Estimated by a model fitted to DFT

ML-predicted HSE06 predicts that the nearest-neighbour configuration of P substituting for La and Zr occupying one Al site in rhombohedral LaAlO3 has a binding energy with the Fermi level at the conduction band's bottom of 1.27 eV.